Formula, Space group, Functional, Pressure coefficient of the band gap dE_g/dP [meV/GPa]
Mg2FeCrO6, "P1, triclinic", ML-r2SCAN+U, -5
Mo3H22Au3C12S12N9, I-4, ML-r2SCAN+rVV10, -70
Sr2Cu(PS4)2, C2/m, ML-r2SCAN, -17
AlHfVO6, Cm, ML-r2SCAN, 2